| crystal | space group | system | method | remark | result |
|---|---|---|---|---|---|
| Mo₈S₁₅Tc | P3m1 | - | ML-r²SCAN+rVV10 | - | hole effective mass 1.92 m₀ |
| In₀.₅Al₀.₅As₀.₄₃₇₅P₀.₅₆₂₅/In₀.₂₅Ga₀.₇₅As₀.₃₇₅P₀.₆₂₅ heterojunction, strained to InP (001) | - | - | ML-HSE06 with spin–orbit coupling | this method failed a lab check | ΔEc (In₀.₂₅Ga₀.₇₅As₀.₃₇₅P₀.₆₂₅ relative to In₀.₅Al₀.₅As₀.₄₃₇₅P₀.₅₆₂₅) -0.35 eV |
| Al2BiP | I-42d | Zn on Al's site | an ML model of the study of a defect (r²SCAN+rVV10, against HSE06's band edges) | further charges may be stable | defect formation energy at mid-gap under the most favorable growth conditions 0.38 eV |
| CrSTi₂ | R-3m | - | ML-r2SCAN | - | plasma frequency ωp 2.64 eV |
| cadmium selenide | F-43m | - | ML-r²SCAN+rVV10 | - | Tr(κL)/3 of the isotopically pure material at 300 K (BTE, r2SCAN functional) 7.2 W/m-K |
| YPb₃/GaN(000-1) interface | - | - | ML-r²SCAN with HSE06 band edges | this method failed a lab check | n-SBH 0.59 eV |
| TmTlBBr7 | P-1 | - | ML-HSE06 | 4f levels left out | estimated energy gap 4.67 eV |
| Ca₂Ge₃O₈ | C2/m | - | ML-r2SCAN | - | r2SCAN high-frequency relative permittivity 3.42 |
| Pmn21 Ag3PS4(010) on P63mc CdSe(11-20) | - | - | ML-r²SCAN+rVV10 | this method failed a lab check | work per unit area to separate the interface into two free surfaces 0.41 J/m^2 |
| BCa₂HN₂(210) slab | Pnma | - | ML-r2SCAN | - | ionization potential (IP) 4.62 eV |
| amorphous (Ge₀.₄₃Sn₀.₃₄Ti₀.₂₃)O₂ | - | - | ML-r2SCAN | a learned potential made the glass | ε(0) 12.0 |
| amorphous silicon-arsenic-antimony-tellurium (13 at.% Si, 41 at.% As, 13 at.% Sb and 33 at.% Te) | - | - | ML-r²SCAN+rVV10 | a learned potential made the glass | tensile modulus 23.6 GPa |
| Ni2HfO4 | P41 | - | ML-r²SCAN+U | - | conduction-band effective mass 6.0 m₀ |
| crystalline W₃AuN₄/a-Al₂O₃ | - | - | ML-r2SCAN | a learned potential made the glass; this method failed a lab check | WF_eff 4.96 eV |
| 1L-SnSe in contact with Cu(110) | - | - | ML-r²SCAN+rVV10 | - | unrelaxed work of separation W_sep 1.56 J/m^2 |
| Cr3Si on 4H-SiC(000-1) | - | - | ML-r2SCAN | - | interface energy 2.74 J/m^2 |